BiZr4Sb3 (P63/mmc) | ML-DFT-r2SCAN | bulk modulus: 96 GPa
Ga4AuPt3Sr2 (P-4m2) | ML-DFT-r2SCAN | predicted VBM–CBM gap: 0.00 eV
hcp Os(10-10) deposited on γ-Bi2MoO6(110) | ML-r2SCAN+rVV10 with HSE06 band edges (remark: this method failed a lab check) | electron injection barrier: 0.43 eV
NbSi2 on InAlAs2(001) | ML-DFT-r2SCAN | specific interface energy γ_i: 1.49 J/m2
AlV/Al2O3 interface | ML-DFT-r2SCAN (remark: a learned potential made the glass) | unrelaxed work of adhesion: 1.49 J/m2
Cu(111) on Sn-ended Zr2SnC(0001) (211 MAX structure) | ML-r2SCAN+rVV10 (remark: this method failed a lab check) | interfacial work of separation: 2.61 J/m2
Ge solute in Ni at 800 K | ML-DFT-r2SCAN | grain boundary segregation free energy: -0.36 eV
Mn4NaGe3Se8 (P4mm) | ML-DFT-r2SCAN | predicted VBM–CBM gap: 0.21 eV